{"compound": "CaIr2 intermetallic", "space_group": "Fd-3m", "method": "ML-r2SCAN", "interband ε2 at 1.5 eV": 49.4}
{"compound": "zirconium cobalt silicide (Zr4CoSi)", "space_group": "P4/mcc", "method": "ML-r2SCAN", "interband ε2 at 1.5 eV": 27.6}
{"compound": "Sc2Al6Ir9Ru4Au3", "space_group": "I-4m2", "method": "ML-r2SCAN", "interband ε2 at 1.5 eV": 29.5}
{"compound": "iridium titanium antimonide (IrTi2Sb)", "space_group": "Cm", "method": "ML-r2SCAN", "interband ε2 at 1.5 eV": 24.9}
{"compound": "PtCuAl3 intermetallic", "space_group": "P21/m", "method": "ML-r2SCAN", "interband ε2 at 1.5 eV": 21.8}
{"compound": "Zn3SnSb2", "space_group": "I4/mmm", "method": "ML-r2SCAN", "interband ε2 at 1.5 eV": 33.1}
{"compound": "LaRhIrAl5 intermetallic", "space_group": "Imm2", "method": "ML-r2SCAN", "interband ε2 at 1.5 eV": 22.0}
{"compound": "Ca3Au2Zn2P4", "space_group": "P-3m1", "method": "ML-r2SCAN", "interband ε2 at 1.5 eV": 3.18}
{"compound": "Ba4In6CuSn3Pd", "space_group": "F-43m", "method": "ML-r2SCAN", "interband ε2 at 1.5 eV": 27.6}
{"compound": "Ca7Ni4Mn13", "space_group": "P-4m2", "method": "ML-r2SCAN", "interband ε2 at 1.5 eV": 21.7}
{"compound": "hafnium scandium carbide (Hf2Sc2C3)", "space_group": "C2/m", "method": "ML-r2SCAN", "interband ε2 at 1.5 eV": 13.5}
{"compound": "Ta3B2Sb", "space_group": "Cmcm", "method": "ML-r2SCAN", "interband ε2 at 1.5 eV": 26.0}
{"compound": "Ta12VCu5Pt2 intermetallic", "space_group": "P-6", "method": "ML-r2SCAN", "interband ε2 at 1.5 eV": 35.6}
{"compound": "nickel tin silicide (Ni2SnSi)", "space_group": "Pbcm", "method": "ML-r2SCAN", "interband ε2 at 1.5 eV": 19.9}
{"compound": "La4Sn3Ge3Ir8Pt2", "space_group": "Pm", "method": "ML-r2SCAN", "interband ε2 at 1.5 eV": 23.6}
{"compound": "In10Pd9Au5 intermetallic", "space_group": "I4/mmm", "method": "ML-r2SCAN", "interband ε2 at 1.5 eV": 15.3}
{"compound": "aluminum indium tin antimonide (Al2InSn9Sb9)", "space_group": "R3m", "method": "ML-r2SCAN+rVV10", "interband ε2 at 1.5 eV": 23.3}
{"compound": "Y2Sc2AuC2S", "space_group": "P-6m2", "method": "ML-r2SCAN", "interband ε2 at 1.5 eV": 7.7}
{"compound": "CaPd4In2Al intermetallic", "space_group": "R-3m", "method": "ML-r2SCAN", "interband ε2 at 1.5 eV": 9.9}
{"compound": "Zr4CoAu", "space_group": "P4/mmm", "method": "ML-r2SCAN", "interband ε2 at 1.5 eV": 30.4}
{"compound": "Ga2Rh5 intermetallic", "space_group": "C2/c", "method": "ML-r2SCAN", "interband ε2 at 1.5 eV": 46.3}
{"compound": "ZrPt2Zn", "space_group": "P4/mmm", "method": "ML-r2SCAN", "interband ε2 at 1.5 eV": 26.4}
{"compound": "La6Ga3IrPd3 intermetallic", "space_group": "P-4", "method": "ML-r2SCAN", "interband ε2 at 1.5 eV": 24.9}
{"compound": "Y9TiSi3Pt18Au7", "space_group": "I212121", "method": "ML-r2SCAN", "interband ε2 at 1.5 eV": 27.1}